Estimates, from a fitted model

ML-estimated band gap [electron volts]
silver zinc gallium selenide AgZnGaSe<sub>3</sub> = 1.89
barium copper iridium sulfide Ba<sub>2</sub>CuIr<sub>2</sub>S<sub>6</sub> = 0.85
SiLi2GeS4 = 3.02
calcium samarium tantalum oxide Ca<sub>2</sub>SmTaO<sub>6</sub> = 4.52
Na<sub>2</sub>Ga<sub>2</sub>GeS<sub>5.75</sub>O<sub>0.25</sub> = 3.33
gallium silver telluride Ga<sub>3</sub>AgTe<sub>5</sub> = 1.19
BaRb2SiTe4 = 2.17
Cu<sub>9</sub>GeP<sub>8</sub>O<sub>31</sub> = 2.99